1. CaGaInS4 in P4/nbm: ML-HSE06 ε_∞ 5.23